Machine-learning estimates (not calculations).

[ML-r2SCAN] Sn [I4₁/amd], dilute-limit Cu incorporation: solution enthalpy referenced to the pure solute element = 0.7 eV
[ML-r2SCAN] KMnW2O8 [P-1]: bulk modulus = 59 GPa
[ML-r2SCAN] ScTiNi4Al2 [P4/mmm]: bulk modulus = 159 GPa
[ML-r²SCAN+rVV10] MgInF₅ [C2/c]: formation energy = -3.2 eV per atom
[ML-r²SCAN+rVV10 with HSE06 band edges] P6/mmm TaB2(0001) on F-43m GaP(110) (remark: this method failed a lab check): Schottky barrier Φ_n = 1.0 eV
[ML-r2SCAN] CaNiTa₂N₄ [Cmcm]: intrinsic resistivity at 300 K = 102 μΩ cm
[ML-r2SCAN] Zr₂Rh–BP(001) interface: interface energy E_int = 0.2 J m-2
[ML-r2SCAN] Na₂K₂RuO₄ [C2/m] (remark: without LO-TO splitting): top zone-centre optical mode = 668 cm⁻¹
[ML-r²SCAN with HSE06 band edges] VNi₃–GaAs(110) interface (remark: this method failed a lab check): Schottky barrier Φ_n = 0.5 eV
[ML-r²SCAN+rVV10] film of cubic MgPd(110) on cubic TiPtGe(110) (remark: this method failed a lab check): work of separation = 2.8 J m-2
[ML-r2SCAN] Sr₃Y₉Al₂ [Immm]: unscreened plasma frequency = 1.4 eV
[ML-r²SCAN with HSE06's shift] amorphous Hf60Sc21La19 oxide (remark: a learned potential made the glass; this method failed a lab check): predicted E_g (Tauc) = 5.5 eV
[ML-r²SCAN+rVV10] film of rock-salt KF(100) on cubic Ge(100), fit 2 (remark: this method failed a lab check): work of separation = 0.3 J m-2
[an ML model of a dielectric-dependent hybrid with spin–orbit coupling] LaGaO₃/BaZrO₃ heterojunction, coherently strained to (001)-oriented KTa₀.₂₅Nb₀.₇₅O₃ (remark: this method failed a lab check): conduction-band edge of BaZrO₃ above that of LaGaO₃ = -0.5 eV
[ML-r2SCAN] La3TaZn2CuO10 [P21], neutral O vacancy, O-rich: defect formation energy = 3.6 eV
[ML-r²SCAN+rVV10 with HSE06 band edges] 1L ZrS₂/Tl(0001) interface (remark: this method failed a lab check): Schottky barrier Φ_n = 0.3 eV